According to ML-r²SCAN, ZrPd6Zn5 intermetallic in Cmmm, #65 has an energy of formation of -0.61 eV/atom. At the ML-HSE06 level, La3SbO4Cl4 in Pmm2, #25 shows an electronic permittivity of 4.13.